Estimates, from a fitted model

For each compound: ML-estimated bulk modulus K [GPa]; ML-estimated thermal conductivity λ [W/(m K)]; ML-estimated volume per atom [Å³]; ML-estimated shear modulus [GPa]
SrMgNiSb₂O₈ (No. 2): 130 2.68 12.10 63
GeTeAs: 31.2 2.13 26.6 19.7
Zr6Ru7In16: 120 4.17 19.63 54
Zr₂Gd: 65 10.4 26.0 30.8
ReFeEu₂O₆ (No. 14): 167 3.09 12.12 65
Fe1.04Pt0.01Te: 32.4 3.37 21.3 19.6
AgTi₂S: 121 10.2 16.06 51
Cu₂W₄Si (No. 227): 274 13.2 13.93 117